compound & symmetry & method & remark & highest-frequency Γ mode without LO–TO splitting [cm-1] \\
\hline
Cr2 Fe1 Hf1 O6 & R3 & ML-r2SCAN+U & without LO-TO splitting & 684 \\
C2 Cd1 O6 Tl2 & Cc & ML-r2SCAN & without LO-TO splitting & 1446 \\
O11 Pr2 W4 & C2/c & ML-r2SCAN & without LO-TO splitting & 788 \\
strontium selenite & Pnma & ML-r2SCAN & without LO-TO splitting & 799 \\